# Predictions of a model fitted to DFT for real and hypothetical materials (not calculations)

ML-DFT-HSE06 run on LiPbO6Ge in P-1, no. 2 finished: predicted band gap = 2.47 eV
ML-DFT-HSE06 run on C12H12BrNNi3 in P-1, no. 2 finished: predicted band gap = 2.95 eV
ML-DFT-HSE06 run on Be4ZnCd3Sb16 in P1 finished: predicted band gap = 0.84 eV
ML-DFT-HSE06 run on H24SeS3N24O16 in P3, no. 143 finished: predicted band gap = 4.73 eV
ML-DFT-HSE06 run on V2Mg4O9 in P-3m1, no. 164 finished: predicted band gap = 3.87 eV
ML-DFT-HSE06 run on Pb10Ti2Pr2S4O21 in P2_1, no. 4 (remark: 4f levels left out) finished: predicted band gap = 2.57 eV
ML-DFT-HSE06 run on Cu6SbS3O9 in I4/mmm, no. 139 finished: predicted band gap = 0.00 eV
ML-DFT-HSE06 run on Ca3Te5O12 in C2/c, no. 15 finished: predicted band gap = 4.07 eV